1. Tl in Ni at 400 K: ML-DFT (r2SCAN) Gibbs energy of GB segregation -0.99 eV
2. SrCa5S6 (C2/m), at 300 K: ML-DFT (r2SCAN) isotopically pure κph 10.1 W/(m·K)
3. Al(001)–CaO(110) interface: ML-r²SCAN+rVV10 with HSE06 band edges n-type SBH 1.25 eV
4. LiBaBiMoO6 (Pnma), (001) surface: ML-DFT (r2SCAN) ionization potential 6.03 eV
5. SnY2Se4 (Fd-3m, cubic): ML-r²SCAN+rVV10 hole effective mass mh* 0.55 m_e
6. Ti3Cr2Ca3O12 (Ia-3d, cubic): ML-r²SCAN+U (remark: without LO-TO splitting) highest Γ-point phonon frequency 847 cm^-1
7. LuGaTe3 (Cmc21): ML-DFT (r2SCAN) estimated band-gap energy 0.85 eV
8. Sn2MgO5 (Cmcm, orthorhombic), N-on-O substitution (N_O): ML-hybrid DFT (HSE06) (remark: further charges may be stable) transition level ε(0/+) measured from the VBM 0.72 eV
9. amorphous P0.9Nb0.1O2.5 on Si: ML-r²SCAN with hybrid band edges (remark: a learned potential made the glass; this method failed a lab check) conduction band offset ΔEc (positive if lower in the semiconductor) 2.69 eV
10. IrCu3Fr2F12 (R-3m, rhombohedral): ML-hybrid DFT (HSE06) estimated band-gap energy 2.16 eV
11. Pt(110) contact to BiOBr monolayer: ML-r²SCAN+rVV10 work per unit area to rigidly separate the interface 0.72 J/m2
12. C11H15N5OCu2 (P-1): ML-r²SCAN+rVV10 me* 4.9 m_e